Estimates for ideal, clean interfaces

formula, functional, remark, work of interfacial separation [J m⁻²]
Pnma TiB(001) on P-3m1 CaMg2Sb2(0001), ML-estimated r2SCAN+rVV10, this method failed a lab check: work of separation, 1.84
tetragonal CuInS2(101) deposited on GaSe(0001) (P63/mmc), ML-estimated r2SCAN+rVV10, -, 0.22
hexagonal ZrNi3(10-10) deposited on rhombohedral RbTmO2(10-11), ML-estimated r2SCAN+rVV10, this method failed a lab check: work of separation, 1.53
Fd-3m PrMg2(110) on P-3m1 CaO2H2(0001), ML-estimated r2SCAN+rVV10, this method failed a lab check: work of separation, 0.7
monoclinic TaTe2(20-1) deposited on monoclinic Ir4Si5(10-1), ML-estimated r2SCAN+rVV10, -, 1.16
Fm-3m TiC(100) on P4/nmm Ba2OTe(001), ML-estimated r2SCAN+rVV10, this method failed a lab check: work of separation, 0.51
hexagonal MoC(11-20) deposited on SiO2(001) (P41212), ML-estimated r2SCAN+rVV10, this method failed a lab check: work of separation, 2.1
P63/mcm Sc5Si3(10-10) on I-4 Zr3Te(100), ML-estimated r2SCAN+rVV10, -, 2.48
cubic TiPtGe(110) deposited on cubic Mg2Sn(110), ML-estimated r2SCAN+rVV10, -, 2.01
orthorhombic BaPd(010) deposited on monoclinic CuAl(001), ML-estimated r2SCAN+rVV10, -, 1.58
orthorhombic Pt2Ge3(100) deposited on cubic Cu(110), ML-estimated r2SCAN+rVV10, -, 2.86
Cmcm ZrSi(010) on P-3m1 Sb2Te(0001), ML-estimated r2SCAN+rVV10, -, 0.89
orthorhombic FeAl3Si2(001) deposited on cubic SnF3(110), ML-estimated r2SCAN+rVV10, this method failed a lab check: work of separation, 2.13
tetragonal V3S(110) deposited on monoclinic LuNbO4(110), ML-estimated r2SCAN+rVV10, this method failed a lab check: work of separation, 1.51
orthorhombic AlInN2(100) [wurtzite (11-20)] deposited on cubic Rb2Te(111), ML-estimated r2SCAN+rVV10, -, 0.42
hexagonal NiAs(10-11) deposited on monoclinic HfSe3(101), ML-estimated r2SCAN+rVV10, this method failed a lab check: work of separation, 1.22
monoclinic Ir4Si5(001) deposited on cubic LuMg(110), ML-estimated r2SCAN+rVV10, -, 3.34
C2/m BaBiO3(010) on P42/mnm CoF2(100), ML-estimated r2SCAN+rVV10, -, 1.11
orthorhombic ZnSiN2(100) deposited on tetragonal RbN3(100), ML-estimated r2SCAN+rVV10, -, 0.84
Fm-3m HoTe(100) on Pm-3m SrZrO3(100), ML-estimated r2SCAN+rVV10, this method failed a lab check: work of separation, 1.36
P21/c MoO2(100) on I4/mmm TiAl3(101), ML-estimated r2SCAN+rVV10, -, 2.74
tetragonal In(101) deposited on monoclinic Ca3V2O8(11-2), ML-estimated r2SCAN+rVV10, this method failed a lab check: work of separation, 0.51
monoclinic Pt5Se4(001) deposited on cubic NiAl(110), ML-estimated r2SCAN+rVV10, -, 1.82
orthorhombic Y3Ge5(001) deposited on hexagonal MoSe2(0001), ML-estimated r2SCAN+rVV10, this method failed a lab check: work of separation, 0.38
TiSi2(010) (Fddd) deposited on cubic Pt(100), ML-estimated r2SCAN+rVV10, -, 4.8
orthorhombic Hf3AlN(001) deposited on cubic Co2FeGa(100), ML-estimated r2SCAN+rVV10, -, 4.42
orthorhombic YGe(010) deposited on orthorhombic Zr3AlN(001), ML-estimated r2SCAN+rVV10, -, 2.59
hexagonal AlB2(10-11) deposited on tetragonal CrO2(110), ML-estimated r2SCAN+rVV10, -, 2.82
cubic MgCu2(100) deposited on trigonal CdAs2O6(10-10), ML-estimated r2SCAN+rVV10, this method failed a lab check: work of separation, 3.59
Pnma Ca3SiO(001) on Cmce KO(110), ML-estimated r2SCAN+rVV10, -, 1.2
Pm-3m YPd3(111) on Fm-3m Ag(100), ML-estimated r2SCAN+rVV10, -, 2.49
cubic Au(110) deposited on tetragonal Na2HgO2(110), ML-estimated r2SCAN+rVV10, this method failed a lab check: work of separation, 0.9